Machine-learning estimates, not calculations

{"formula": "monoclinic HfO2", "sg": "P21/c", "case": "As on O's site next to Ti on Hf's site", "xc": "surrogate HSE", "pair binding energy for (As_{O}–Ti_{Hf})^{-2} formed from As_{O}^{-1} + Ti_{Hf}^{-1} (positive = bound) [eV]": 0.23}
{"formula": "w-AlN", "case": "Mn_{Al}–Zr_{Al} center", "xc": "ML-estimated HSE", "pair binding energy for (Mn_{Al}–Zr_{Al})^{+2} formed from Mn_{Al}^{+1} + Zr_{Al}^{+1} (positive = bound) [eV]": -0.34}
{"formula": "hexagonal GaN", "case": "pair made of lithium at the gallium position and the vanadium interstitial", "xc": "ML-HSE", "pair binding energy for (Li_{Ga}–vanadium_{i})^{+2} formed from Li_{Ga}^{-1} + vanadium_{i}^{+3} (positive = bound) [eV]": 3.5}
{"formula": "4H-CSi", "case": "Pd_{C}–Ti_{Si} center", "xc": "estimated HSE", "pair binding energy for (Pd_{C}–Ti_{Si})^{-1} formed from Pd_{C}^{-1} + Ti_{Si}^{0} (positive = bound) [eV]": 0.93}
{"formula": "monoclinic O2Zr", "case": "Cl_{O}–Nb_{Zr} center", "xc": "ML-HSE", "pair binding energy for (Cl_{O}–Nb_{Zr})^{-2} formed from Cl_{O}^{-1} + Nb_{Zr}^{-1} (positive = bound) [eV]": 0.53}
{"formula": "diamond cubic Si", "sg": "Fd-3m", "case": "S_{Si}–Co_{i} center", "xc": "estimated HSE", "pair binding energy for neutral defects (positive = bound) [eV]": 0.98}
{"formula": "alpha-quartz SiO2", "sg": "P3221", "case": "vacancy of O next to interstitial Cu", "xc": "ML-predicted HSE", "pair binding energy for (v_{O}–Cu_{i})^{+3} formed from v_{O}^{+2} + Cu_{i}^{+1} (positive = bound) [eV]": -1.45}
{"formula": "α-Al2O3", "sg": "R-3c", "case": "Ca_{Al}–Sc_{Al} center", "xc": "surrogate HSE", "pair binding energy for (Ca_{Al}–Sc_{Al})^{0} formed from Ca_{Al}^{0} + Sc_{Al}^{0} (positive = bound) [eV]": 0.27}
{"formula": "bixbyite In2O3", "case": "pair made of aluminum at the indium position and the vanadium interstitial", "xc": "ML-HSE", "pair binding energy for Fermi energy at the conduction band edge (positive = bound) [eV]": 0.47}